# Machine-learning estimates for possibly hypothetical materials

crystal & theory & remark & Young's modulus E [GPa] \\
\hline
amorphous germanium-silicon-arsenic-tellurium (41 at.% Ge, 12 at.% Si, 30 at.% As and 17 at.% Te) & ML-r2SCAN+rVV10 & a learned potential made the glass & 46 \\
amorphous calcium-hydrogen (64 at.% Ca and 36 at.% H, ρ = 2.102 g/cm³) & ML-r2SCAN+rVV10 & a learned potential made the glass & 33 \\